formula & theory & remark & unrelaxed work of separation [J/m²] \\
\hline
SrV/Al$_{2}$O$_{3}$ interface & ML-DFT-r2SCAN & a learned potential made the glass & 2.4 \\
SbTa on amorphous Al2O3 & ML-DFT-r2SCAN & a learned potential made the glass & 0.2 \\
Hf$_{3}$Ru/SiO$_{2}$ interface & ML-DFT-r2SCAN & a learned potential made the glass & 2.9 \\
ZrW/SiO$_{2}$ interface & ML-DFT-r2SCAN & a learned potential made the glass & 2.8 \\
crystalline W$_{3}$InN$_{4}$/HfO$_{2}$ interface, with 4.5 interfacial O atoms per nm² & ML-DFT-r2SCAN & a learned potential made the glass & 3.8 \\
Cu$_{3}$Bi/ZrO$_{2}$ interface & ML-DFT-r2SCAN & a learned potential made the glass & 0.3 \\
Cr$_{3}$Nb/Al$_{2}$O$_{3}$ interface, with 7 interfacial O atoms per nm² & ML-DFT-r2SCAN & a learned potential made the glass & 2.0 \\
Ta$_{3}$Re/Al$_{2}$O$_{3}$ interface, with 7 interfacial O atoms per nm² & ML-DFT-r2SCAN & a learned potential made the glass & 2.2 \\